Estimates, from a fitted model

# ML-estimated polycrystalline Young's modulus [GPa]; ML-estimated Debye temperature [kelvin]
Hf2.5Ni2Sn0.5 (space group P4_2/mnm) | 179 287
Cr0.56W0.44 | 344 456
Cr0.25Mo0.75N0.97 | 468 648
Lu2Zn2O5 | 162 382
Ge17 Nb18 Rb2 | 218 402
Cs2La2Ti3O10 | 134 388
B2 Mn1 Ni1 Os1 | 305 453
Cu2 Ni1 Rh1 | 176 362
C6 Cr5 Ni1 | 374 773
Ti3Si0.7Ge0.3C2 | 325 753
Bi1 Ni1 Sb1 | 97 214
Ti2Al0.9Sn0.1C (space group P6_3/mmc) | 259 677
Pt23Gd6 | 195 241
O0.7N0.3 | 20.2 246
Cu3 In14 P2 S8 Se21 | 41.0 195
Zn3 Zr1 | 141 351
Ti2C0.95Ba0.05S | 288 720
Zn0.03Be0.97 | 284 1260
Hf0.96Zr0.04C0.82 | 374 497
Sn0.9N0.1C12 | 270 852
Cr0.56Ni0.44C0.994 | 294 645
Sc3HC2N6 | 92 462